compound; symmetry; functional; volume-normalized absorption cross section of a small nanosphere in water (700–1350 nm) [μm²/μm³]
Mg2Ta5Si2Sb; P4/mbm; ML-r2SCAN; 4.59
Ba₁₂Sn₂IrRh₃; #162; ML-r2SCAN; 7.07
ScMnV₄Mo₁₂; #123; ML-r2SCAN; 3.27
Ge₆PTe₃S₂; #12; ML-r2SCAN; 2.00
Hf3YPt12; P4/mmm; ML-r2SCAN; 1.65
LaSr₃Mg₂; #123; ML-r2SCAN; 7.41
Zr2TaAg; P4/mmm; ML-r2SCAN; 4.51
Fe₃Zn₇; #12; ML-r2SCAN; 5.67
ZrNiCr; #63; ML-r2SCAN; 3.81
Cu2GeGa; P3m1; ML-r2SCAN; 2.76
CeTl2Te4; Cmcm; ML-r2SCAN+rVV10; 6.89
MgPtAuZn; #216; ML-r2SCAN; 1.49
NbVZnC; #166; ML-r2SCAN; 4.40
TaNi₆Ga; #123; ML-r2SCAN; 2.22
Y4SnSeS2; P2/m; ML-r2SCAN; 12.3
Pr₂Al₃Ge₄; #64; ML-r2SCAN; 2.98
Pt2NiAl; Cmmm; ML-r2SCAN; 4.52
Pd2Ni6Lu; P42/mnm; ML-r2SCAN; 4.18
Sc5ZrPd6; Immm; ML-r2SCAN; 6.70
AlWC; Fmmm; ML-r2SCAN; 6.45
Sr₂Mg₄SnRh₃; #186; ML-r2SCAN; 5.88
Ba48SbPt8S7; R-3; ML-r2SCAN; 11.5
Ni₃Ga₂Se₂; #166; ML-r2SCAN; 7.39
Ba₅Co₁₄NiGe₂₁Pt₂₁; #55; ML-r2SCAN; 4.67